These calculated values have been blurred a little, so none is exact.

For the (0/+2) thermodynamic transition level above the valence band edge for a phosphorus-for-nitrogen substitution next to a phosphorus-for-nitrogen substitution in wurtzite gallium nitride (P63mc, #186), the approximate r2SCAN meta-GGA value is 0.18 eV.
Entry for In on Ge's site next to N on Ge's site in diamond-cubic Ge (Fd-3m): approximate HSE06 hybrid DFT pair binding energy (positive = bound) for E_F at the CBM = about 0.62 eV.
Entry for P on Si's site next to P on Si's site in ZrSiO4 (I41/amd): approximate HSE06 hybrid DFT pair binding energy (positive = bound) for neutral defects = 1.2 eV.
The entry for rhombohedral B6As(01-12) with a tetragonal Ba2TiSi2O8(110) overlayer records the approximate r2SCAN+rVV10 with HSE06 band edges hole barrier from the film into the substrate as about -3.0 eV.
Evaluating the work of separation W_sep for P4/mmm MnIr(112) on Pnnm PtO2(010) (remark: this method failed a lab check: work of separation) with approximate r2SCAN+rVV10 gives 2.80 J m⁻².
Approximate HSE06 hybrid DFT pair binding energy (positive = bound) for neutral defects for beryllium on a lattice site next to aluminum on a lattice site in cubic diamond (carbon): about 5.13 eV.
For reference, the approximate r2SCAN+rVV10 with HSE06 band edges hole barrier from the bottom layer into the top layer for a bilayer with WTeS on top of MoSi2N4 (remark: this method failed a lab check: barrier for holes) is 0.37 eV.
The approximate HSE06 hybrid DFT pair binding energy (positive = bound) for E_F at the VBM for tin on a lattice site next to bismuth on a lattice site in diamond cubic silicon (Fd-3m, #227) is about -0.3 eV.
Going by approximate HSE06 hybrid DFT, the energy barrier for three-dimensional migration for diffusion of interstitial antimony in CaF2 (calcium fluoride) (Fm-3m, #225, fluorite-type, triply positive) (remark: 4 of the search's elastic bands or relaxations gave no result, which could hide a lower path; r2SCAN's barrier changed by -0.60 eV from the smaller supercell to the larger, so it may not be converged in the cell's size) should be 1.54 eV.
Evaluating the pair binding energy (positive = bound) for O(N)[-1] + O(N)[-1] -> (O(N)–O(N))[-2] for oxygen on the nitrogen site next to oxygen on the nitrogen site in sinoite (disilicon dinitride oxide) with approximate r2SCAN meta-GGA gives 0.9 eV.
Going by approximate r2SCAN+rVV10 with HSE06 band edges, the hole barrier from the film into the substrate for rhombohedral MoS2(0001) with a rhombohedral YOF(0001) overlayer should be about -2.38 eV.
The approximate HSE06 hybrid DFT result for the (-1/0) thermodynamic transition level above the valence band edge of N on O's site in cubic Y2O3 (Ia-3) is 1.93 eV.
The approximate r2SCAN meta-GGA data give the solute segregation energy at the strongest trapping site for Al alloyed with Pd (T = 650 K) as -0.39 eV.
As for vacancy-assisted diffusion of substitutional zirconium on aluminum sites in Al2O3 (alumina) (C2/m, #12, θ-phase, doubly negative), the upper bound on the 3D migration barrier with approximate r2SCAN meta-GGA comes out at 3.78 eV.
With the approximate HSE06 hybrid DFT functional, the segregation energy E_seg from the In0.5Al0.5P interior for interfacial P-site As in the In0.5Al0.5P/In0.5Ga0.5P(001) heterostructure (1.55 × 10¹⁴ atoms per square centimeter) works out to -0.11 eV.
